Estimates, from a fitted model

For each compound: ML-estimated band gap energy [eV]; ML-estimated bulk modulus K [gigapascals]; ML-estimated thermal conductivity [W/m·K]; ML-estimated formation enthalpy [eV/atom]
Tl3TaO4, 2.76, 24.9, 1.23, -1.73
Na2.5Y0.86Nb0.14Cl6, 4.41, 17.6, 0.91, -2.23
CoBa2SO6, 3.27, 76, 2.19, -2.42
SnNa2H10O8, 5.15, 31.8, 1.93, -1.33
Mo1.1W0.9Se4, 1.57, 47.4, 24.6, -0.72
NaI0.4Cl0.6, 6.44, 21.0, 1.79, -1.86
Ga0.75Fe0.25F3, 4.65, 55, 4.19, -2.82
Y1.94Ce0.06O3 (space group C2/m), 5.72, 151, 5.6, -3.95
Ga4Sr4GeSe12, 2.43, 38.0, 0.75, -1.32
Li2Ba3C3O9F2, 6.32, 56, 1.54, -2.65
RbSbC4Br4O4, 3.16, 8.8, 1.25, -0.79
Cs4La3Si2AgSe11, 2.64, 23.5, 0.458, -1.51
Fe2Te0.4W0.6O6, 2.11, 201, 5.3, -1.74
MgGd2S4 (space group No. 62), 3.08, 68, 1.94, -2.14
La0.6Ce1.4Te7Cl2O17, 3.29, 43.1, 1.34, -1.77
SnSb1.02Bi0.98Te4, 0.23, 33.7, 0.64, -0.25